Neural-network predictions (not calculations)

[ML-r²SCAN+rVV10] C4H2O4Pb (P21/c): effective hole mass = 4 m_0
[ML-r²SCAN+rVV10] monoclinic Cs4Pu3S14 (C2/c, No. 15): effective hole mass = 6 m_0
[ML-r²SCAN] orthorhombic CuBaPtO4 (Imma, No. 74): effective hole mass = 3.0 m_0
[ML-r²SCAN+rVV10] tetragonal Cs4K2Li2Np2Bi3Se12 (P4, No. 75): effective hole mass = 2.8 m_0